Approximate values from a learned model for known or invented materials (not simulated directly):

We ran ML-r²SCAN on the Si(111)–TaV2 interface, with segregated Sr and found that its interface energy is 0.06 J/m².

We ran ML-r²SCAN on the 4H-SiC(000-1)–YSn3 interface and found that its interface energy is 1.24 J/m².

We ran ML-r²SCAN on the AlAs(001)–CoSi2 interface and found that its interface energy is 1.65 J/m².

When the ZnSe(001)–YC2 interface is calculated with ML-r²SCAN, the interface energy is -0.95 J/m².

We ran ML-r²SCAN on the SiGe(110)–ZrNi interface and found that its interface energy is -0.17 J/m².

We ran ML-r²SCAN on the InAs(110)–VB interface and found that its interface energy is 2.07 J/m².

When the F-terminated diamond(111)–ScNi2Ga interface is calculated with ML-r²SCAN, the interface energy is -4.88 J/m².

When the ZnO(0001)–Ni3Sb interface is calculated with ML-r²SCAN, the interface energy is 1.09 J/m².

When Mo3Si on SiGe(001) is calculated with ML-r²SCAN, the interface energy is 1.48 J/m².

When the O-terminated diamond(100)–Hf2Pd interface is calculated with ML-r²SCAN, the interface energy is -5.57 J/m².

We ran ML-r²SCAN on Ti3Pt on In2AsP(110) and found that its interface energy is -0.11 J/m².

When the InP(100)–Er5Ga3 interface is calculated with ML-r²SCAN, the interface energy is -1.62 J/m².

We ran ML-r²SCAN on the BeTe(001)–CaGe interface and found that its interface energy is -0.71 J/m².

We ran ML-r²SCAN on the ZnTe(001)–Ni5Ga3 interface and found that its interface energy is 1.17 J/m².

We ran ML-r²SCAN on the InGaP2(110)–Rh2Sn interface and found that its interface energy is 0.17 J/m².

When the GaN(0001)–VP interface is calculated with ML-r²SCAN, the interface energy is 1.41 J/m².